# Surrogate-model predictions for known or invented materials (not calculations)

VCrLi2O4 [I-4m2] by ML-r2SCAN+U => widest phonon gap 0 cm-1